Q: What does ML-DFT-HSE06 give for SrCa2N2 (space group Pnma)?
A: The estimated E_gap is 2.1 eV.

Q: What does ML-DFT-HSE06 give for the vanadium tin nitride V3SnN (space group Cmcm)?
A: The estimated E_gap is 0.0 eV.

Task: estimate the ML-DD-r2SCANH with spin-orbit coupling result for BiTaO4 (bismuth orthotantalate) (space group Pbcn).
Answer: estimated E_gap 4.2 eV

Task: estimate the ML-DFT-HSE06 result for BeAl6B4S16 (space group I-43m).
Answer: estimated E_gap 3.4 eV

Task: estimate the ML-DFT-HSE06 result for AuNb4As2S20 (space group C2/c).
Answer: estimated E_gap 0.4 eV

Q: What does ML-HSEsol give for K6Ge2H5S4F (space group P21)?
A: The estimated E_gap is 4.3 eV.

Task: estimate the ML-DFT-HSE06 result for RbK4CuO2Se (space group P4/mmm).
Answer: estimated E_gap 2.5 eV

Task: estimate the ML-G0W0 with spin-orbit coupling result for KLi2LaSb2 (space group Pm).
Answer: estimated E_gap 1.2 eV

Q: What does ML-DFT-HSE06 give for RbPrCdZnS4 (space group P3m1) (remark: 4f levels left out)?
A: The estimated E_gap is 2.8 eV.

Task: estimate the ML-DFT-HSE06 result for the gadolinium yttrium nitride GdYN2 (space group Pna21).
Answer: estimated E_gap 2.4 eV

Task: estimate the ML-DFT-HSE06 result for Pu3F8 (space group Pm-3m).
Answer: estimated E_gap 0.0 eV

Task: estimate the ML-DD-RSH-CAM with spin-orbit coupling result for NiSc2SbO6 (space group R-3).
Answer: estimated E_gap 3.1 eV

Task: estimate the ML-DD-RSH-CAM with spin-orbit coupling result for RbZn2(BO3)F2 (space group R32).
Answer: estimated E_gap 8.9 eV

Task: estimate the ML-DFT-HSE06 result for Bi3GaS6 (space group Cmc21).
Answer: estimated E_gap 2.1 eV

Task: estimate the ML-GW (G0W0 from r2SCAN) result for ScAlTeO6 (space group P4/ncc).
Answer: estimated E_gap 5.6 eV